# Neural-network predictions for real and hypothetical materials (not first-principles results)

ML-DFT (r2SCAN) run on Pd6GaIn (space group Fm-3m, no. 225), (100) slab finished: work function Φ = 4.62 eV
ML-r2SCAN+rVV10 with HSE06 band edges run on chromium(110) on orthorhombic perovskite-structured yttrium orthoaluminate (010) finished: φ_Bn = 3.45 eV
ML-DFT (r2SCAN) run on Ti2NbAl (space group Fm-3m, no. 225), (110) slab finished: γ_surf = 2.05 J m-2
ML-r2SCAN+rVV10 with HSE06 band edges run on R-3c aluminum fluoride (01-12)/Fd-3m silicon(100) heterointerface finished: valence-band offset (AlF3 minus Si) = -7.16 eV